Estimates, from a fitted model

For each compound: ML-estimated volume per atom [Å³]; ML-estimated Young's modulus [GPa]; ML-estimated T_m [K]
BaP$_4$C$_2$H$_6$O$_5$ is 13.17 24.9 620
Mn5SiGe is 13.07 180 1400
BPSnO5 is 11.95 100 1100
SmH10C3Cl is 10.47 25.3 540
K3Hf2Pd2F15 is 15.17 54 1000
KAl$_5$H$_5$N$_3$O$_5$ is 10.78 102 1200
CaNa$_4$BrClO$_5$ is 16.36 43.3 970
Zn$_2$InPd is 16.22 102 980
KCO$_6$N$_3$ [P2$_1$/c] is 13.17 22.5 460
Sm2Cu6W3Se16S11 is 23.8 41.4 900
Cs$_2$F$_5$ is 21.5 14.3 490
ClCuDyO$_6$Re$_2$ is 14.29 111 1500
MnC2Se2O6F6 is 14.49 26.6 500
CsGdPdO$_3$ is 17.16 102 1700
RbSiSbS$_4$ is 26.8 26.7 890
Na$_3$Ag$_8$BiO$_7$ is 15.91 48.7 950
MgAlHO$_3$ [P2$_1$/c] is 8.09 262 1600
Na$_3$CrP$_3$NS$_9$ is 22.1 32.5 860
Ga2S13Pb4Sb4 is 25.0 41.2 930
Te$_8$H$_7$BF$_4$O$_2$Si is 18.97 21.0 520
Y$_5$(GeAs)$_2$ is 24.2 117 2000
Ba$_2$Sn$_{10}$Pd$_2$Au$_3$ is 25.0 66 960
Co$_3$La is 16.00 79 1300
Fe$_5$Eu$_3$Pb$_{18}$ is 25.6 49.7 820